Estimated by a model fitted to DFT

| Formula | Space group | System | Method | Result |
|---|---|---|---|---|
| cubic Sc2O3 | Ia-3 | C on O's site next to Na on Sc's site | ML-estimated HSE06 | binding energy Eb ((C(O)–Na(Sc))⁻ formed from C(O)⁺ + Na(Sc)²⁻, energy released on pairing) 1.02 eV |
| 2H-WS2 | P63/mmc | Cl on S's site next to a vacancy of S | ML-predicted HSE06 | binding energy Eb (n-type limit, EF = Ec, energy released on pairing) 0.5 eV |
| BN | F-43m | vacancy of N next to interstitial Ni | ML-predicted HSE06 | binding energy Eb ((Va(N)–Ni(i))⁰ formed from Va(N)⁰ + Ni(i)⁰, energy released on pairing) 4.07 eV |
| gallium arsenide | - | Se–Sr defect pair (Se(As)–Sr(Ga)) | estimated HSE06 | binding energy Eb ((Se(As)–Sr(Ga))⁰ formed from Se(As)⁺ + Sr(Ga)⁻, energy released on pairing) 0.69 eV |
| magnesium oxide | - | F–Te defect pair (F(O)–Te(O)) | surrogate HSE06 | binding energy Eb ((F(O)–Te(O))⁻ formed from F(O)⁺ + Te(O)⁰ + 2 e⁻, energy released on pairing) 0.49 eV |
| α-alumina | - | Be–Ni defect pair (Be(i)–Ni(i)) | ML-estimated HSE06 | binding energy Eb ((Be(i)–Ni(i))³⁺ formed from Be(i)²⁺ + Ni(i)⁺, energy released on pairing) -0.73 eV |
| IGZO | P2/m, monoclinic | Ca–Li defect pair (Ca(In)–Li(Zn)), ordered alloy | ML-predicted HSE06 | binding energy Eb (n-type limit, EF = Ec, energy released on pairing) -0.38 eV |
| rutile TiO2 | P42/mnm | Sb on Ti's site next to Si on Ti's site | surrogate HSE06 | binding energy Eb (EF = Ev + Eg/2, energy released on pairing) 0.05 eV |
| aluminum arsenide | - | Nb–Mn defect pair (Nb(Al)–Mn(i)) | ML-HSE06 | binding energy Eb ((Nb(Al)–Mn(i))³⁺ formed from Nb(Al)²⁺ + Mn(i)⁺, energy released on pairing) -0.42 eV |
| beta-silicon nitride | - | Fe–vacancy defect pair (Fe(Si)–Va(Si)) | surrogate HSE06 | binding energy Eb (neutral pair from neutral constituents, energy released on pairing) 0.97 eV |
| monoclinic ZrO2 | P21/c | Hf on Zr's site next to In on Zr's site | ML-estimated HSE06 | binding energy Eb (neutral pair from neutral constituents, energy released on pairing) -0.02 eV |
| 4H-silicon carbide | - | Au–C defect pair (Au(C)–C(i)) | ML-estimated HSE06 | binding energy Eb (p-type limit, EF = Ev, energy released on pairing) 1.35 eV |
| polar orthorhombic hafnium oxide | Pca2_1, orthorhombic | vacant Hf site complexed with the vanadium interstitial | ML-estimated HSE06 | binding energy Eb (neutral pair from neutral constituents, energy released on pairing) 8.56 eV |
| C | Fd-3m | vacancy of C next to interstitial F | ML-HSE06 | binding energy Eb (p-type limit, EF = Ev, energy released on pairing) 5.55 eV |
| HZO | Pc, monoclinic | Mg–Si defect pair (Mg(Zr)–Si(Zr)), ordered alloy | ML-HSE06 | binding energy Eb (Fermi level at the host's own trapped hole's level, energy released on pairing) 0.75 eV |
| α-quartz SiO2 | P3221 | N on O's site next to Zn on Si's site | ML-estimated HSE06 | binding energy Eb (EF = Ev + Eg/2, energy released on pairing) 0.52 eV |